PtPd₇Ca₈F₄₀ in P2₁2₁2 | ML-DFT (r2SCAN) | formation energy from the elements: -2.68 eV per atom
SiTe₂Se₂ in R-3m | ML-r²SCAN+rVV10 | formation energy from the elements: -0.03 eV per atom
PtK₆Ge₂O₂S₆ in P2₁/c | ML-rev-vdW-DF2 | formation energy from the elements: -1.20 eV per atom
B₂Ni₅Rh₅ in C2/m | ML-DFT (r2SCAN) | formation energy from the elements: -0.09 eV per atom
GaPd₂Mg₃ in P4/mmm | ML-DFT (r2SCAN) | formation energy from the elements: -0.53 eV per atom
Rh₄SrAs₂ in R-3m | ML-r²SCAN+rVV10 | formation energy from the elements: -0.64 eV per atom
Tl2HgAuBr6 in C2/m | ML-r²SCAN+rVV10 | formation energy from the elements: -0.58 eV per atom
Ti₃RhP₂ in I4mm | ML-DFT (r2SCAN) | formation energy from the elements: -1.14 eV per atom
GaMoTi in I4/mmm | ML-DFT (r2SCAN) | formation energy from the elements: -0.33 eV per atom
Ho₄YLaS₈ in I-43m | ML-r²SCAN+D4 | formation energy from the elements: -2.40 eV per atom
Cu₂Ba₂O₅ in Pbam | ML-DFT (r2SCAN) | formation energy from the elements: -1.70 eV per atom
GaSrAs in P4/nmm | ML-DFT (r2SCAN) | formation energy from the elements: -0.87 eV per atom
MgCdNb4O12 in Cmmm | ML-hybrid DFT (HSE06) | formation energy from the elements: -2.58 eV per atom
HgAgF₄ in P2₁/c | ML-DFT (r2SCAN) | formation energy from the elements: -1.41 eV per atom
Np₃PuLi₄O₁₄ in C2/m | ML-DFT (r2SCAN) | formation energy from the elements: -2.78 eV per atom
Ir₅Cu₅Ca₆Ba₄O₃₀ in P-42m | ML-DFT (r2SCAN) | formation energy from the elements: -1.79 eV per atom
MnCrGe₂ in Pmc2₁ | ML-DFT (r2SCAN) | formation energy from the elements: -0.05 eV per atom
Co17Ga15 in Fm-3m | ML-DFT (r2SCAN) | formation energy from the elements: -0.16 eV per atom
InZnY₃S₇ in P6₃ | ML-DFT (r2SCAN) | formation energy from the elements: -1.76 eV per atom
MnCr2O8 in P-1 | ML-r²SCAN+U | formation energy from the elements: -1.60 eV per atom
Mg₄Al₅Ge₅Pd₆ in P4/nmm | ML-DFT (r2SCAN) | formation energy from the elements: -0.52 eV per atom
Sn₂Ni₂Ca in I4/mmm | ML-DFT (PBEsol) | formation energy from the elements: -0.39 eV per atom
Y5GeTe5 in C2/m | ML-r²SCAN+rVV10 | formation energy from the elements: -1.61 eV per atom
InSrTlLiS₄ in I-4 | ML-DFT (r2SCAN) | formation energy from the elements: -1.18 eV per atom